Surrogate-model predictions

{"formula": "TiSi2(010) (Fddd) with a Pt3Si(11-1) overlayer", "xc": "ML-r²SCAN+rVV10", "separation work [J m-2]": 3.9}
{"formula": "NiB(111) with an Al(110) overlayer", "xc": "ML-r²SCAN+rVV10", "separation work [J m-2]": 2.3}
{"formula": "Ag3Sn(100) with a Ta5B6(010) overlayer", "xc": "ML-r²SCAN+rVV10", "separation work [J m-2]": 2.7}
{"formula": "LaRu2(100) with an Ir2Si(001) overlayer", "xc": "ML-r²SCAN+rVV10", "separation work [J m-2]": 3.8}
{"formula": "cubic C(111) with an In(101) overlayer", "xc": "ML-r²SCAN+rVV10", "remark": "this method failed a lab check: work of separation", "separation work [J m-2]": 2.7}
{"formula": "Cd(0001) with a FeNi3(100) overlayer", "xc": "ML-r²SCAN+rVV10", "separation work [J m-2]": 2.7}
{"formula": "rhombohedral InSe(0001) with a KI(100) overlayer", "xc": "ML-r²SCAN+rVV10", "separation work [J m-2]": 0.2}
{"formula": "PrCd(110) with a Ta(110) overlayer", "xc": "ML-r²SCAN+rVV10", "separation work [J m-2]": 2.8}
{"formula": "P4/nmm NdSF(001) on Fm-3m PbSe(100)", "xc": "ML-r²SCAN+rVV10", "separation work [J m-2]": 0.4}
{"formula": "PbS(110) with a Mg(0001) overlayer", "xc": "ML-r²SCAN+rVV10", "remark": "this method failed a lab check: work of separation", "separation work [J m-2]": 0.8}
{"formula": "Ba2In2O5(100) with an Au(110) overlayer", "xc": "ML-r²SCAN+rVV10", "remark": "this method failed a lab check: work of separation", "separation work [J m-2]": 1.7}
{"formula": "AlAs(110) with a Sb2Se3(100) overlayer", "xc": "ML-r²SCAN+rVV10", "separation work [J m-2]": 0.4}